Compound  Functional  Remark  Interface separation energy [J/m2]
ZrC (001) covered by TiAl (101)  ML-r2SCAN+rVV10  this method failed a lab check  2.63